NbSr2Zn (space group F-43m, cubic); ML-r2SCAN meta-GGA; daylight through a 10 nm film: 33.4 %
In0.125Al0.875As0.8125P0.1875/Sn0.125Si0.875 heterojunction, coherently strained to (110)-oriented GaAs; ML-HSE06 + spin-orbit coupling; estimated first layer's gap: 1.90 eV
La2Co16CuIr4 (space group P-3m1, trigonal); ML-r2SCAN meta-GGA; reflectance (650 nm): 61.3 %
NiCoP (space group P-62m); ML-r2SCAN meta-GGA; hydrostatic bulk modulus: 230 GPa
SrSeO3 (space group P21/m); ML-r2SCAN meta-GGA; elastic constant (C33): 93 GPa
BaSrZnWO6 (space group I-4, tetragonal); ML-r2SCAN meta-GGA; universal anisotropy index: 0.46
CaNi3Al2 (space group P6/mmm, hexagonal); ML-r2SCAN meta-GGA; hydrostatic bulk modulus: 116 GPa
CaMg3Mo2O10 (space group P21/m, monoclinic), Cl-for-O substitution; ML-DD-RSH-CAM (remark: further charges may be stable); transition level below conduction band (+1/0): 2.27 eV
amorphous Sn33Zn27In24Nb16 oxide; ML-r²SCAN+rVV10 (remark: a learned potential made the glass); mean bond length: 2.061 Å
Y2ThCo (space group Pnma, orthorhombic); ML-r2SCAN meta-GGA; reflectance (550 nm): 57.7 %
TiPdO4 (space group I41md); ML-r2SCAN meta-GGA; distance to the next conduction band: 0.30 eV
pyrochlore Gd2Sn2O7; ML-r2SCAN meta-GGA; net moment: 0.000 μB/atom
Ba2CaAg3 (space group P4/mmm); ML-r2SCAN meta-GGA; Poisson ratio: 0.304
Ca6Ag16N (space group Im-3m, cubic); ML-r2SCAN meta-GGA; permittivity at 633 nm (ε2): 9.4
Ba3PtAu (space group Imm2, orthorhombic); ML-r2SCAN meta-GGA; cohesive energy: 3.75 eV/atom
Mn2WO6 (space group P42/mnm, tetragonal); ML-r²SCANh; largest atomic moment: 3.44 μB